1. β-AlSc0.25Ga0.75O3/β-Al0.25In0.25Ga1.5O3 on β-Al0.25Ga1.75O3(010): an ML model of a dielectric-dependent hybrid + SOC (remark: this method failed a lab check) valence-band edge of β-AlSc0.25Ga0.75O3 above that of β-Al0.25In0.25Ga1.5O3 -0.1 eV
2. β-Al0.75In0.25GaO3/β-Al1.5Ga0.5O3 on β-Al0.25Ga1.75O3(010): an ML model of a dielectric-dependent hybrid + SOC (remark: this method failed a lab check) valence-band edge of β-Al0.75In0.25GaO3 above that of β-Al1.5Ga0.5O3 0.2 eV
3. β-Al1.25Ga0.75O3/β-Ga2O3 on β-Sc1.5Ga0.5O3(−201): an ML model of a dielectric-dependent hybrid + SOC (remark: this method failed a lab check) valence-band edge of β-Al1.25Ga0.75O3 above that of β-Ga2O3 -0.2 eV
4. Ca0.5Pb0.5SnO3/AgNbO3 heterojunction (substrate: NaTaO3(001)): an ML model of a dielectric-dependent hybrid + SOC (remark: this method failed a lab check) valence-band edge of Ca0.5Pb0.5SnO3 above that of AgNbO3 0.0 eV
5. β-AlGaO3/β-Al1.5In0.25Ga0.25O3 heterojunction (substrate: β-Al0.5Ga1.5O3(−201)): an ML model of a dielectric-dependent hybrid + SOC (remark: this method failed a lab check) valence-band edge of β-AlGaO3 above that of β-Al1.5In0.25Ga0.25O3 -0.1 eV
6. SrSn0.5Ti0.5O3/Ba0.5Sr0.5TiO3 on SrTiO3(001): an ML model of a dielectric-dependent hybrid + SOC (remark: this method failed a lab check) valence-band edge of SrSn0.5Ti0.5O3 above that of Ba0.5Sr0.5TiO3 -0.7 eV
7. SrZrO3/PbZr0.75Ti0.25O3 on BaHf0.75Sn0.25O3(001): an ML model of a dielectric-dependent hybrid + SOC (remark: this method failed a lab check) valence-band edge of SrZrO3 above that of PbZr0.75Ti0.25O3 -1.2 eV
8. NaSbO3/KTa0.5Nb0.5O3 on SrHf0.75Ti0.25O3(001): an ML model of a dielectric-dependent hybrid + SOC (remark: this method failed a lab check) valence-band edge of NaSbO3 above that of KTa0.5Nb0.5O3 -0.5 eV
9. β-AlIn0.25Ga0.75O3/β-AlGaO3 heterojunction (substrate: β-In0.25Ga1.75O3(−201)): an ML model of a dielectric-dependent hybrid + SOC (remark: this method failed a lab check) valence-band edge of β-AlIn0.25Ga0.75O3 above that of β-AlGaO3 0.1 eV
10. β-Al0.5In0.25Ga1.25O3/β-Al1.25In0.25Ga0.5O3 on β-Al1.25In0.25Ga0.5O3(001): an ML model of a dielectric-dependent hybrid + SOC (remark: this method failed a lab check) valence-band edge of β-Al0.5In0.25Ga1.25O3 above that of β-Al1.25In0.25Ga0.5O3 0.3 eV
11. KNbO3/BiLuO3 heterojunction (substrate: Ba0.5Sr0.5TiO3(001)): an ML model of a dielectric-dependent hybrid + SOC (remark: this method failed a lab check) valence-band edge of KNbO3 above that of BiLuO3 -1.1 eV
12. PbTi0.25Sn0.75O3/CaSnO3 heterojunction (substrate: KTaO3(001)): an ML model of a dielectric-dependent hybrid + SOC (remark: this method failed a lab check) valence-band edge of PbTi0.25Sn0.75O3 above that of CaSnO3 1.4 eV
13. β-Al0.25In0.25Ga1.5O3/β-AlGaO3 heterojunction (substrate: β-Al1.25Ga0.75O3(001)): an ML model of a dielectric-dependent hybrid + SOC (remark: this method failed a lab check) valence-band edge of β-Al0.25In0.25Ga1.5O3 above that of β-AlGaO3 0.2 eV
14. AgNbO3/SrTiO3 heterojunction (substrate: SrSnO3(001)): an ML model of a dielectric-dependent hybrid + SOC (remark: this method failed a lab check) valence-band edge of AgNbO3 above that of SrTiO3 0.5 eV
15. β-(Al0.375Ga0.625)2O3/β-Al0.25In0.5Ga1.25O3 heterojunction (substrate: β-Al0.75Ga1.25O3(010)): an ML model of a dielectric-dependent hybrid + SOC (remark: this method failed a lab check) valence-band edge of β-Al0.75Ga1.25O3 above that of β-Al0.25In0.5Ga1.25O3 -0.2 eV
16. β-AlGaO3/β-Al1.5In0.5O3 on β-Al0.25Ga1.75O3(010): an ML model of a dielectric-dependent hybrid + SOC (remark: this method failed a lab check) valence-band edge of β-AlGaO3 above that of β-Al1.5In0.5O3 0.2 eV
17. Sr0.5Pb0.5Sn0.5Ti0.5O3/PbSn0.25Ti0.75O3 heterojunction (substrate: K0.5Ag0.5NbO3(001)): an ML model of a dielectric-dependent hybrid + SOC (remark: this method failed a lab check) valence-band edge of Sr0.5Pb0.5Sn0.5Ti0.5O3 above that of PbSn0.25Ti0.75O3 -0.2 eV
18. SrSnO3/KTaO3 heterojunction (substrate: PbHf0.75Ti0.25O3(001)): an ML model of a dielectric-dependent hybrid + SOC (remark: this method failed a lab check) valence-band edge of SrSnO3 above that of KTaO3 -0.5 eV
19. SrSn0.25Ti0.75O3/KTa0.5Nb0.5O3 on PrScO3(001): an ML model of a dielectric-dependent hybrid + SOC (remark: this method failed a lab check) valence-band edge of SrSn0.25Ti0.75O3 above that of KTa0.5Nb0.5O3 0.0 eV
20. BaTiO3/Ba0.5Sr0.5TiO3 heterojunction (substrate: K0.5Na0.5NbO3(001)): an ML model of a dielectric-dependent hybrid + SOC (remark: this method failed a lab check) valence-band edge of BaTiO3 above that of Ba0.5Sr0.5TiO3 0.0 eV
21. BaHf0.25Ti0.75O3/SrHfO3 heterojunction (substrate: PbHfO3(001)): an ML model of a dielectric-dependent hybrid + SOC (remark: this method failed a lab check) valence-band edge of BaHf0.25Ti0.75O3 above that of SrHfO3 0.7 eV
22. BaHf0.5Ge0.5O3/Ba0.5Pb0.5Hf0.25Ti0.75O3 heterojunction (substrate: PbSnO3(001)): an ML model of a dielectric-dependent hybrid + SOC (remark: this method failed a lab check) valence-band edge of BaHf0.5Ge0.5O3 above that of Ba0.5Pb0.5Hf0.25Ti0.75O3 -0.9 eV
23. β-Al0.5In0.25Ga1.25O3/β-Al1.5In0.25Ga0.25O3 heterojunction (substrate: β-Ga2O3(−201)): an ML model of a dielectric-dependent hybrid + SOC (remark: this method failed a lab check) valence-band edge of β-Al0.5In0.25Ga1.25O3 above that of β-Al1.5In0.25Ga0.25O3 0.3 eV
24. KTa0.25Nb0.75O3/AgNbO3 heterojunction (substrate: SrHfO3(001)): an ML model of a dielectric-dependent hybrid + SOC (remark: this method failed a lab check) valence-band edge of KTa0.25Nb0.75O3 above that of AgNbO3 -0.5 eV